According to ML-r2SCAN with HSE06 band edges, Nb on Y's site in YF3 (Pnma) (in the growth that favours it most) (remark: further charges may be stable) has a formation energy with Fermi level in mid gap of 0.80 eV.
According to ML-r2SCAN+rVV10 with HSE06 band edges, MoSe$_2$ (0001) [P6$_3$/mmc]/ThOS (001) [P4/nmm] has a valence offset (film less substrate) of 1.32 eV.
At the ML-DD-RSH-CAM level, a substitutional Si impurity at the Sb site in Ga$_4$HgSb$_4$S (R3m) (remark: further charges may be stable) shows a transition level above valence band (0/-1) of 0.00 eV.
At the ML-r2SCAN+U level, MgCu$_2$SiPdO$_5$ (Amm2) (remark: without LO-TO splitting) shows a top optical phonon of 943 cm⁻¹.
According to ML-r2SCAN with HSE06 band edges, a H antisite on the C site in C$_4$H$_9$NaO$_7$ (P-1) (Δμ at the growth limit of lowest defect ΔH$_f$) (remark: further charges may be stable) has a formation energy with Fermi level in mid gap of 0.99 eV.
According to ML-DFT-r2SCAN, a neutral Pt vacancy in PtSc$_2$As (Amm2) (at the Pt-rich extreme) has a defect formation energy of 2.45 eV.
According to ML-r2SCAN+rVV10, CsAuIn2S4 (P-3m1) has a mean electron mass of 0.34 electron masses.
At the ML-r2SCAN+rVV10 level, AlAgCl$_4$ (C222) shows a predicted band gap of 3.89 eV.
At the ML-DFT-PBEsol level, Hf$_4$NiN$_3$ (P6$_3$/mmc) shows an energy of formation of -1.47 eV per atom.
According to ML-DFT-r2SCAN, a-Al$_2$O$_3$ with a largely disordered LuTi overlayer (remark: a learned potential made the glass; this method failed a lab check) has an effective work function of 3.29 eV.
According to ML-DD-RSH-CAM, the Ta self-interstitial in TaInO$_4$ (P2/c) (remark: further charges may be stable) has a transition level above valence band (+1/0) of 5.46 eV.
According to ML-r2SCAN+rVV10 with HSE06 band edges, a substitutional F impurity at the Se site in InCuGeSe$_4$ (I-4) (Δμ at the growth limit of lowest defect ΔH$_f$) (remark: further charges may be stable) has a formation energy with Fermi level in mid gap of 1.43 eV.